Within ML-r²SCAN with HSE06's shift, a-Nb0.66Si0.34O1.366N0.643 (remark: a learned potential made the glass; this method failed a lab check) is found to have a predicted optical band gap E_g from the Tauc plot of 3.3 eV. Within an ML model of a learned potential, a-Si0.52Ti0.24Y0.24O1.231N0.433 is found to have a mass per unit volume of 3.6 g/cm³. The (1 1 0) surface plane of AuNi4Mg (space group F-43m, No. 216) was studied in ML-RPBE, where its adsorption energy of CO calculated with the RPBE functional equals -1.7 eV. Within ML-r²SCAN+rVV10, a-Ga21As23Sb9Se47 (remark: a learned potential made the glass) is found to have a formation energy per atom (E_form) of -0.3 eV per atom. Within ML-r2SCAN, Mg2AlIn2GaTe8 (space group I-4) is found to have a shear modulus of 15 GPa. Within ML-HSE06, Fe4YRb6CsCl18 (space group C2/c, No. 15) is found to have a predicted electronic band gap of 3.5 eV. Sn2PbCl6 (space group P-31m, No. 162) was studied in ML-HSE06, where its E_f equals -1.1 eV per atom. Ru at infinite dilution in Bi (space group R-3m, No. 166) was studied in ML-r²SCAN+rVV10, where its solution energy E_sol (elemental solute reference) equals 2.4 eV.